Throughout this document, values are a machine-learned model's estimates of what the named functional would produce, not calculations or measurements. Some random noise has been added.

We report the estimated r2SCAN segregation energy for a single Zr interstitial at the interface of Y3Au2 on Si(001) (remark: an idealized interface) as -3.0 eV.
Evaluating the binding energy (separated minus paired, all defects neutral) for Mn at an interstitial site with Sc on the Si sublattice as its nearest neighbour in silicon with estimated HSE06 gives about 2.2 eV.
In the case of Cu(111) in contact with HfO2(111) (baddeleyite structure) across an interface containing a sheet density of 1.0e15 B atoms per cm² (remark: not checked against measurements), the relaxed work of separation from estimated r2SCAN is about 0.6 J/m2.
Based on estimated r2SCAN, the work of separation after relaxation for Bi(0001) deposited over an amount of F equivalent to 1/2 ML on VC(001) (rock salt structure) (remark: not checked against measurements) is estimated at 0.2 J/m2.
With estimated HSE06, the neutral-pair binding energy (positive when the pair is more stable than its separate neutral parts) for a complex of N at a site normally held by O and a single Au interstitial at nearest-neighbour separation in TiO2 (P42/mnm) is about 0.87 eV.
According to estimated r2SCAN+rVV10, the relaxed work of separation (cost per unit area of detaching the film, with the impurity on the more favourable face) for the TiN(001)/CaF2(110) (fluorite structure) boundary decorated with an amount of B equivalent to 0.61 ML (remark: this method failed a lab check: a work of adhesion's change between two substrates) equals 1.0 J/m2.
[estimated HSE06] The binding energy (cost of moving the two defects far apart, all species neutral) for a single Ta interstitial adjacent to N at an interstitial site in wurtzite GaN is 4.0 eV.
For the segregation energy (best interface site versus semiconductor bulk, negative values favour pile-up) for the amorphous Al2Hf2O7/Si(001) heterointerface hosting Al substituting for Si (remark: an idealized interface; a learned potential made the glass), the estimated r2SCAN value is -1.4 eV.
Evaluating the defect-defect binding energy for P occupying one Si site and the Cu-on-Si substitution side by side in SiGe (remark: all defects neutral) with estimated HSE06 gives 1.2 eV.
For a single As atom replacing Ge at the plane of contact between ZrGe (FeB type) and Ge(111) (remark: an idealized interface), the segregation energy (final minus initial energy as the dopant leaves the semiconductor interior for the best interface site) at the estimated r2SCAN level of theory is -1.27 eV.
Entry for Si-ended W5Si3-type W5Si3(110) coated with Cu(111), with 13.4 S atoms per square nanometre at the boundary (remark: not checked against measurements): estimated r2SCAN relaxed separation work = about 1.2 J/m2.
Estimated pair binding energy (energy of the isolated neutral defects minus that of the neutral pair) for the Sc_i defect paired with substitutional Sb on the O site at nearest-neighbour distance in cuprite Cu2O (estimated HSE06): about 1.5 eV.
For the Mo3Ga/Si(001) interface with the Fe_i defect (remark: an idealized interface), estimated r2SCAN gives the segregation energy as about -2.7 eV.
In the case of a single Ru interstitial at the interface of Li (bcc) on Si(111) (remark: an idealized interface), the dopant segregation energy from estimated r2SCAN is -0.81 eV.
This section concerns N on the Si sublattice at the SiGe(001) face beneath a layer of LaGe (remark: an idealized interface), whose interface segregation energy (lowest-energy interface site minus semiconductor bulk site) in estimated r2SCAN is about -2.1 eV.
The estimated r2SCAN result for the film-substrate work of separation (including relaxation, with the impurity remaining on the surface where it is more stable) of the Sn(100)/NbO(110) (niobium monoxide structure) junction incorporating Si at a coverage of 0.88 ML (remark: not checked against measurements) is 1.0 J/m2.
Method: estimated r2SCAN; property: segregation energy (minimum dopant energy over interface sites minus its energy within the semiconductor); structure: one S atom in an interstitial position at the interface between Pb and Si(110) (remark: an idealized interface); value: about -3.2 eV.
In this work, the relaxed work of separation for the interface between Rh(111) and Si-ended La2SiO5(010) (X1 oxyorthosilicate structure) containing 1.3e15 F atoms per square centimetre (remark: not checked against measurements) at the estimated r2SCAN level is 1.09 J/m2.
